Surrogate-model predictions

[surrogate r2SCAN+rVV10] P-3m1 NiTe2(0001)/P-6m2 WC(10-10) interface: work of separation = 1.03 J/m²
[surrogate r2SCAN+rVV10] Cmcm SrSn(010) on I4/mmm In(101): work of separation = 0.96 J/m²
[surrogate r2SCAN+rVV10] P63/mmc Nb4AlC3(0001)/R-3m RbErS2(0001) interface (remark: this method failed a lab check: work of separation): work of separation = 0.37 J/m²
[surrogate r2SCAN+rVV10] Fm-3m Ir(100) on Pa-3 ZnSe2(100) (remark: this method failed a lab check: work of separation): work of separation = 2.9 J/m²
[surrogate r2SCAN+rVV10] P4/mmm FePt(101) on P63/mmc Zr(10-10): work of separation = 4.15 J/m²
[surrogate r2SCAN+rVV10] Pm-3m RuAl(110)/R-3m Ba2NF(10-14) interface (remark: this method failed a lab check: work of separation): work of separation = 1.46 J/m²
[surrogate r2SCAN+rVV10] R-3m B13C2(01-15)/Fm-3m Au(100) interface: work of separation = 2.59 J/m²
[surrogate r2SCAN+rVV10] Fm-3m HfN(100)/Pnnm RuSb2(101) interface (remark: this method failed a lab check: work of separation): work of separation = 2.05 J/m²